# Output of a DFT surrogate for possibly hypothetical materials

- monoclinic Rb2MnC2O6 in C2/m: ML-r²SCAN electron effective mass m* 1.01 m_0
- monoclinic SmAg(C2O4)(SO4)·2H2O in P21/c: ML-r2SCAN+rVV10 electron effective mass m* 6.7 m_0
- hexagonal MgLaIO6 in P-6m2: ML-r²SCAN electron effective mass m* 0.72 m_0
- monoclinic YSr3B7O15 in C2: ML-r²SCAN electron effective mass m* 0.59 m_0
- monoclinic MnTl2Br3F in C2/m: ML-r2SCAN+U electron effective mass m* 0.48 m_0
- tetragonal Ni3Zn2Ba4Sb2O14 in I41/amd: ML-r2SCAN+U electron effective mass m* 0.41 m_0
- Ba5Te4S in Immm: ML-r2SCAN+rVV10 electron effective mass m* 0.41 m_0
- cubic MnZnCs2F6 in Fm-3m: ML-r2SCAN+U electron effective mass m* 0.46 m_0
- triclinic Hg4InDyK2I5Br in P-1: ML-r2SCAN+rVV10 electron effective mass m* 0.54 m_0
- SrLa2O6 in P-31m: ML-r²SCAN electron effective mass m* 1.71 m_0
- rhombohedral Mg3Sr2S5 in R-3m: ML-r²SCAN electron effective mass m* 0.53 m_0
- triclinic C10H22Cl2MgN2O8W2 in P-1: ML-r2SCAN+rVV10 electron effective mass m* 19.8 m_0
- monoclinic barium metavanadate in P2: ML-r²SCAN electron effective mass m* 5.6 m_0
- monoclinic BNGS in C2: ML-r2SCAN+U electron effective mass m* 2.39 m_0
- Tm(OK)2Cl in Pnma: ML-r2SCAN+rVV10 electron effective mass m* 0.49 m_0
- Gd2Ru2O7 in Fd-3m: ML-r2SCAN+U electron effective mass m* 1.16 m_0
- C11H11NO3S in P-1: ML-r2SCAN+rVV10 electron effective mass m* 6.8 m_0
- orthorhombic FeZr2Ca2O6 in Cmcm: ML-r2SCAN+U electron effective mass m* 1.54 m_0
- monoclinic NiSbO4 in P2/c: ML-r2SCAN+U electron effective mass m* 2.13 m_0
- triclinic C38H16Cl8O4S4 in P-1: ML-r2SCAN+rVV10 electron effective mass m* 5.6 m_0
- monoclinic C13H9CdNO4 in C2/c: ML-r2SCAN+rVV10 electron effective mass m* 6.8 m_0
- Ge3VS8F48 in P-1: ML-r2SCAN+rVV10 electron effective mass m* 43 m_0
- triclinic Cd3BeSrSi2P6 in P-1: ML-r²SCAN electron effective mass m* 0.51 m_0
- SbTe2 in C2/m: ML-HSE06+SOC electron effective mass m* 0.172 m_0
- Ag3HAuSe2O9 in Pmma: ML-r²SCAN electron effective mass m* 2.40 m_0
- tetragonal silver tetraiodomercurate in P-42m: ML-r2SCAN+rVV10 electron effective mass m* 0.252 m_0
- SrVTeO6 in Cc: ML-r2SCAN+U electron effective mass m* 8.4 m_0
- triclinic C8H8OS2 in P-1: ML-r2SCAN+rVV10 electron effective mass m* 3.9 m_0
- triclinic Pb3Zn2BeS6O24 in P-1: ML-r²SCAN electron effective mass m* 1.90 m_0
- Ba3Re4Ge3Pb3O26 in P212121: ML-r²SCAN electron effective mass m* 11.8 m_0
- trigonal V2Zn2BaO8 in P-3: ML-r²SCAN electron effective mass m* 8.0 m_0
- CaYAgTe3 in Cmcm: ML-r2SCAN+rVV10 electron effective mass m* 0.62 m_0